Machine-learning estimates, not calculations

[estimated HSE06] 3C-SiC, nearest-neighbor pair of Ga at a C site and Cr substituting for C (remark: shallow levels aren't counted): transition level above valence band (0/-1) = 2.09 eV
[estimated HSE06] silicon, interstitial Mn as a nearest neighbour of the As-on-Si substitution (remark: shallow levels aren't counted): ε(+1/0) referenced to the valence band edge = 0.86 eV
[estimated HSE06] monoclinic HfO2, nearest-neighbor pair of a hydrogen atom at an interstitial site and a beryllium atom occupying a hafnium site (remark: shallow levels aren't counted): transition level for -1/-3 relative to the VBM = 4.82 eV
[estimated HSE06] α-quartz SiO2, nearest-neighbor pair of an iron atom occupying a silicon site and an Al_Si substitution (remark: shallow levels aren't counted): transition level for +1/0 relative to the VBM = 0.51 eV
[surrogate HSE06] wurtzite AlN, nearest-neighbor pair of an extra, interstitial Ni atom and O on the N site (remark: shallow levels aren't counted): energy of the +3/+2 transition above the valence band top = 0.28 eV